Crystal & Theory & Remark & ε$_s$ \\
\hline
a-Bi$_{0.46}$Ta$_{0.43}$W$_{0.11}$O$_{2.095}$ & ML-DFT-r2SCAN & a learned potential made the glass & 23.7 \\
amorphous Si58Ti25La17 oxide & ML-DFT-r2SCAN & a learned potential made the glass & 10.0 \\
amorphous Ga93La7 oxide & ML-DFT-r2SCAN & a learned potential made the glass & 12.2 \\
a-Si$_{0.74}$P$_{0.15}$B$_{0.11}$O$_{2.02}$ & ML-DFT-r2SCAN & a learned potential made the glass & 3.89 \\
a-SiAlO$_x$N$_y$ (Si:Al = 87:13, O:N = 37:63) & ML-DFT-r2SCAN & a learned potential made the glass & 7.37 \\
a-W$_{0.56}$Ge$_{0.17}$As$_{0.27}$ & ML-DFT-r2SCAN & a learned potential made the glass & 18.4 \\
a-In$_{0.72}$Na$_{0.18}$Hf$_{0.06}$Ga$_{0.04}$O$_{1.35}$ & ML-DFT-r2SCAN & a learned potential made the glass & 15.0 \\
a-In$_{0.39}$Sn$_{0.3}$Zn$_{0.31}$O$_{1.49}$ & ML-DFT-r2SCAN & a learned potential made the glass & 15.3 \\
a-Al$_{0.49}$W$_{0.35}$Ga$_{0.16}$O$_{2.025}$ & ML-DFT-r2SCAN & a learned potential made the glass & 8.5 \\
a-Ba$_{0.9}$B$_{0.1}$O$_{1.05}$ & ML-DFT-r2SCAN & a learned potential made the glass & 17.1 \\
a-W$_{0.65}$Hf$_{0.29}$Sc$_{0.06}$O$_{2.62}$ & ML-DFT-r2SCAN & a learned potential made the glass & 11.2 \\
a-Al$_{0.38}$Zn$_{0.32}$Si$_{0.3}$O$_{1.49}$ & ML-DFT-r2SCAN & a learned potential made the glass & 7.9 \\
amorphous Zr48C27Ni14La11 oxide & ML-DFT-r2SCAN & a learned potential made the glass & 17.5 \\
amorphous Ge36Sn27Sb37 & ML-DFT-r2SCAN & a learned potential made the glass & 32.5 \\
a-Ge$_{0.23}$Sb$_{0.41}$Se$_{0.36}$ & ML-DFT-r2SCAN & a learned potential made the glass & 28.7 \\
a-La$_{0.96}$Si$_{0.04}$O$_{1.52}$ & ML-DFT-r2SCAN & a learned potential made the glass & 26.2 \\
a-Zn$_{0.69}$Sn$_{0.18}$Ga$_{0.13}$O$_{1.245}$ & ML-DFT-r2SCAN & a learned potential made the glass & 13.4 \\
amorphous B78H12Si10 at 1.802 g/cm³ & ML-DFT-r2SCAN & a learned potential made the glass & 11.9 \\
a-Al$_{0.41}$Zr$_{0.36}$Si$_{0.17}$Ti$_{0.06}$O$_{1.795}$ & ML-DFT-r2SCAN & a learned potential made the glass & 12.8 \\
amorphous Si44Zr28N28 oxynitride with 10% N & ML-DFT-r2SCAN & a learned potential made the glass & 9.7 \\
a-SiLaO$_x$N$_y$ (Si:La = 88:12, O:N = 76:24) & ML-DFT-r2SCAN & a learned potential made the glass & 7.19 \\
a-Ge–N–H (88 at.% Ge, 8 at.% N and 4 at.% H, mass density 2.501 g cm⁻³) & ML-DFT-r2SCAN & a learned potential made the glass & 22.7 \\
non-crystalline Hf-Ba-O (cation ratio Hf:Ba = 51:49) & ML-DFT-r2SCAN & a learned potential made the glass & 15.5 \\
a-Sn$_{0.95}$Ga$_{0.05}$O$_{1.975}$ & ML-DFT-r2SCAN & a learned potential made the glass & 14.6 \\
amorphous Si64H24N12 at 2.310 g/cm³ & ML-DFT-r2SCAN & a learned potential made the glass & 13.5 \\
a-Si$_{0.9}$Ba$_{0.1}$O$_{1.9}$ & ML-DFT-r2SCAN & a learned potential made the glass & 5.07 \\
a-Co$_{0.65}$N$_{0.24}$H$_{0.11}$ (mass density 2.348 g cm⁻³) & ML-DFT-r2SCAN & a learned potential made the glass & 14.8 \\
a-Si$_{0.55}$La$_{0.23}$Ta$_{0.22}$O$_{1.995}$ & ML-DFT-r2SCAN & a learned potential made the glass & 10.2 \\
a-La$_{0.68}$Zr$_{0.21}$W$_{0.11}$O$_{1.77}$ & ML-DFT-r2SCAN & a learned potential made the glass & 24.2 \\
a-Ge$_{0.73}$Mg$_{0.27}$O$_{1.73}$ & ML-DFT-r2SCAN & a learned potential made the glass & 8.2 \\
a-P$_{0.57}$In$_{0.43}$O$_{2.07}$ & ML-DFT-r2SCAN & a learned potential made the glass & 8.3 \\
a-Sn$_{0.63}$Ge$_{0.37}$O$_2$ & ML-DFT-r2SCAN & a learned potential made the glass & 12.3 \\